Estimates, from a fitted model

For each compound: ML-estimated characteristic Debye temperature [K]; ML-estimated melting point [K]
RuI$_{2.98}$Br$_{0.02}$: 130, 700
NaRu2As2: 270, 1400
Pr$_{0.588}$Bi$_{0.392}$Sb$_{0.81}$S$_{1.21}$: 210, 1300
YbMn$_2$Sb$_{0.85}$O$_{0.15}$Bi: 190, 1300
TaFe$_{0.8}$Ru$_{0.2}$Ga: 350, 1700
Ba0.53K0.47BiO3: 340, 1500
KSi$_2$H$_6$Pd$_2$P$_2$O$_{10}$: 340, 820
tetragonal ScBi (P4/mmm, no. 123): 220, 1900